Short answer: ML-estimated melting point T_m of ordered Mg0.25Cd0.75Br2 is 850 K.